Estimates from a network trained on simulations:

With ML-r2SCAN, we obtain for the (001) face of SrCd(O2)(OH)2 (P21/m, no. 11) an ionisation energy of 4.57 eV.
Calculations on the (210) face of Ga2MoO6 (Pbcn, no. 60) with ML-r²SCAN+rVV10 yield a surface energy γ of 1.12 J/m².
With ML-r²SCAN+rVV10, we obtain for Ba6PdAs2N (P21/c, no. 14) an E_f of -0.91 eV per atom.
With an ML model of a dielectric-dependent hybrid with spin–orbit coupling, we obtain for K0.5Na0.5Ta0.25Nb0.75O3/Sr0.5Pb0.5SnO3 on Ca0.5Pb0.5Sn0.5Ti0.5O3(001) (remark: this method failed a lab check) a VBM of K0.5Na0.5Ta0.25Nb0.75O3 relative to Sr0.5Pb0.5SnO3 of -0.63 eV.
Calculations on Zn2In2RhVO9 (Cmcm, no. 63) with ML-r2SCAN yield a shear modulus of elasticity of 62 GPa.
With ML-r2SCAN, we obtain for YIrGe (I41md, no. 109) an E_f of -0.94 eV per atom.
Calculations on Rb3La2CeO6 (C2/m, no. 12) with ML-HSE06 yield an estimated VBM–CBM gap of 2.40 eV.
Calculations on a WGe2 contact on AlGaAs2(001) with ML-r2SCAN yield an interfacial energy γ of 1.37 J/m².